{"compound": "two-layer SnBi2Se4 slab", "method": "ML-r2SCAN+rVV10", "remark": "this method failed a lab check", "work of separation [J/m²]": 0.297}
{"compound": "two-layer AlFeTe3 slab", "method": "ML-r2SCAN+rVV10", "remark": "this method failed a lab check", "work of separation [J/m²]": 0.273}
{"compound": "two-layer Nb2NiTe6 slab", "method": "ML-r2SCAN+rVV10", "remark": "this method failed a lab check", "work of separation [J/m²]": 0.356}
{"compound": "two-layer SiTe slab", "method": "ML-r2SCAN+rVV10", "remark": "this method failed a lab check", "work of separation [J/m²]": 0.300}